Properties predicted by machine learning for real and hypothetical materials (not simulated directly):

Calculations on TlNaBr4 (space group I41/a, No. 88) with ML-r2SCAN+rVV10 yield a G-modulus of 6 GPa.
With ML-PBE0, we obtain for VLiO3 (space group R3c, No. 161) an estimated band gap of 4.8 eV.
With ML-r2SCAN+rVV10 with HSE06 band edges, we obtain for cubic HfN(100)/cubic spinel ZnAl2S4(110) (remark: this method failed a lab check) a ΦBn of 0.6 eV.
With ML-HSE06 + SOC, we obtain for the junction between CdS1−xSex (x = 0.625) and In0.25Al0.75As0.25Sb0.75 grown on InAs(001) (remark: this method failed a lab check) a CBM of the second layer relative to the first layer of 1.2 eV.
Calculations on crystalline Mo3TiN4 on top of amorphous ZrO2 with ML-r2SCAN (remark: a learned potential made the glass) yield an unrelaxed interfacial separation energy per unit area of 2.2 J/m².
With ML-r2SCAN, we obtain for amorphous Si32Ge20S31Se17 (remark: a learned potential made the glass) an εs of 9.
Calculations on GeSi15C16 (space group Pmc21, No. 26) with ML-r2SCAN+rVV10 yield a G-modulus of 201 GPa.
With ML-r2SCAN, we obtain for Ca3SbO6 (space group R-3, No. 148) a G-modulus of 36 GPa.